Li$_2$Na$_3$S$_9$Te$_6$Tl$_5$ [Pm] | ML-r2SCAN+rVV10 | average electron effective mass: 0.34 m_0
Ca$_{22}$Nb$_{10}$O$_{47}$ (calcium niobium oxide) [P1] | ML-DFT (r2SCAN) | average electron effective mass: 7.5 m_0
Hf$_3$MnNd$_2$O$_{13}$Sr [C2/c] | ML-DFT (r2SCAN) | average electron effective mass: 5.6 m_0
Rb$_2$Li$_2$ZrTe$_4$ (rubidium lithium zirconium telluride) [C222] | ML-r2SCAN+rVV10 | average electron effective mass: 0.98 m_0
BeN$_2$OSr$_3$ [P4/mmm] | ML-DFT (r2SCAN) | average electron effective mass: 0.42 m_0
K$_2$Sc$_2$PaTe$_6$ (potassium scandium protactinium telluride) [R3] | ML-r2SCAN+rVV10 | average electron effective mass: 4.0 m_0
AsCl$_7$Ga$_2$O [P2$_1$/m] | ML-r2SCAN+rVV10 | average electron effective mass: 3.0 m_0
Ni$_4$O$_{21}$P$_4$Sn$_3$ [P$\bar{1}$] | ML-r2SCAN+U | average electron effective mass: 7.5 m_0
Fe$_4$Ge$_7$Li$_4$O$_{24}$Si [C2/c] | ML-r2SCAN+U | average electron effective mass: 29 m_0
V2CoP4F11 [Cmm2] | ML-r2SCAN+U+rVV10 | average electron effective mass: 11.9 m_0
AlFSe$_2$Sr [P4/nmm] | ML-r2SCAN+rVV10 | average electron effective mass: 0.37 m_0
CrLi$_2$O$_{10}$Si$_4$ [P$\bar{1}$] | ML-DFT (r2SCAN) | average electron effective mass: 1.53 m_0
PRbSe$_6$ [Pca2$_1$] | ML-r2SCAN+rVV10 | average electron effective mass: 1.83 m_0
Rb$_3$GdSc$_2$O$_6$ (rubidium gadolinium scandium oxide) [P6$_3$/mcm] | ML-DFT (r2SCAN) | average electron effective mass: 0.80 m_0
Br$_{12}$Ca$_5$Ge [C2/m] | ML-r2SCAN+rVV10 | average electron effective mass: 1.32 m_0
Br$_4$I$_3$LiSrU [P$\bar{1}$] | ML-r2SCAN+rVV10 | average electron effective mass: 18.3 m_0